Estimated by a model fitted to DFT

diamond cubic Si (Fd-3m), Pd at a site normally held by Si and Pd occupying one Si site on neighbouring sites
functional: ML-predicted HSE06
binding energy associated with Pd_Si(+1) + Pd_Si(+1) → Pd_Si–Pd_Si(+2): 0.89 eV

crystalline InGaZnO4, with Ga and Zn ordered in rows, single Al atom replacing In paired with a single Si atom replacing O at nearest-neighbour distance
functional: surrogate HSE06
remark: shallow levels aren't counted
transition level for +2/0 relative to the VBM: 2.09 eV

polar orthorhombic HfO2, nearest-neighbour configuration of Nb substituting for Hf and a single Na interstitial
functional: ML-predicted HSE06
binding energy for all-neutral constituents: 1.66 eV

ZrSiO4 (I41/amd), tin atom occupying a zirconium site next to an oxygen interstitial
functional: ML-estimated HSE06
E_B (neutral): -0.03 eV